{"formula": "Sc5C2Br9", "sg": "Pnma, no. 62", "xc": "ML-r²SCAN+rVV10", "mh* [m_0]": 9}